Task: estimate the ML-r²SCAN result for the MgSr3Sb2O9 (001) surface in C2/c, monoclinic (from the bulk band edges).
Answer: ionization potential (IP) 5.26 eV

Q: What does ML-HSE06 give for the (011) surface of FrSmZnTe3 in Cmcm (from the bulk band edges) (remark: 4f levels left out)?
A: The ionization potential (IP) is 5.14 eV.

Q: What does ML-HSE06 give for the Fe2BaSe3 (001) surface in Pmc2_1, orthorhombic (from the bulk band edges)?
A: The ionization potential (IP) is 5.69 eV.

Q: What does ML-r²SCAN give for the Ni2Sb2O7 (111) surface in C2/m, monoclinic (from the bulk band edges)?
A: The ionization potential (IP) is 7.17 eV.

Q: What does ML-HSE06 give for the InTa2YGeO11 (010) surface in Cm, monoclinic (from the bulk band edges)?
A: The ionization potential (IP) is 7.84 eV.

Task: estimate the ML-r²SCAN result for the GaBe2AgS4 (101) surface in I-42m, tetragonal (from the bulk band edges).
Answer: ionization potential (IP) 6.06 eV

Q: What does ML-r²SCAN give for the SnLa2TeNF3 (210) surface in Pm, monoclinic (from the bulk band edges)?
A: The ionization potential (IP) is 4.04 eV.

Task: estimate the ML-HSE06 result for the Co3Ta3Sb4 (100) surface in I-43d, cubic (from the bulk band edges).
Answer: ionization potential (IP) 4.86 eV

Task: estimate the ML-HSE06 result for the Na2SnS6H6 (011) surface in P2_1/c, monoclinic (from the bulk band edges).
Answer: ionization potential (IP) 6.32 eV

Task: estimate the ML-r²SCAN+rVV10 result for the (11-20) surface of Bi2PoSe2 in R3m (from the bulk band edges).
Answer: ionization potential (IP) 4.95 eV

Task: estimate the ML-r²SCAN result for the MgLiCsH4 (10-10) surface in P-6, hexagonal (from the bulk band edges).
Answer: ionization potential (IP) 3.99 eV

Q: What does ML-r²SCAN+rVV10 give for the SnCs2SrSe2S2 (110) surface in C2, monoclinic (from the bulk band edges)?
A: The ionization potential (IP) is 4.35 eV.